Estimated by a model fitted to DFT

- cubic Ir (111)/fluorite-type NiSi2 (111): ML-predicted r2SCAN+rVV10 work of separation W_sep 4.38 J/m²
- rutile RuO2 (101)/tetragonal GeO2 (110): ML-predicted r2SCAN+rVV10 (remark: this method failed a lab check: work of separation) work of separation W_sep 0.99 J/m²
- hexagonal SrP (10-10)/cubic Ge (100): ML-predicted r2SCAN+rVV10 work of separation W_sep 1.6 J/m²
- Cmce CoGe2(111) on I4/mmm In(101): ML-predicted r2SCAN+rVV10 work of separation W_sep 1.54 J/m²
- tetragonal HfO2 (001)/cubic KZnF3 (100): ML-predicted r2SCAN+rVV10 work of separation W_sep 1.35 J/m²
- Pm-3m ScPd3(110) on P4/mmm NbRu(111): ML-predicted r2SCAN+rVV10 work of separation W_sep 4.63 J/m²
- hexagonal Hf5Si3 (10-10)/orthorhombic RuAs2 (010): ML-predicted r2SCAN+rVV10 (remark: this method failed a lab check: work of separation) work of separation W_sep 3.1 J/m²
- monoclinic MoO2 (010)/rock-salt PaAs (100): ML-predicted r2SCAN+rVV10 work of separation W_sep 2.27 J/m²
- cubic LaMg2 (111)/fcc Au (111): ML-predicted r2SCAN+rVV10 work of separation W_sep 3 J/m²
- tetragonal PdHg (111)/orthorhombic Mg2SiO4 (100): ML-predicted r2SCAN+rVV10 (remark: this method failed a lab check: work of separation) work of separation W_sep 0.92 J/m²
- tetragonal Nb4O5 (100)/tetragonal HgCdTe2 (100) [zincblende (110)]: ML-predicted r2SCAN+rVV10 (remark: this method failed a lab check: work of separation) work of separation W_sep 2.1 J/m²
- F-43m CdTe(100) on Pn-3m SiC2N4(100): ML-predicted r2SCAN+rVV10 work of separation W_sep 1.32 J/m²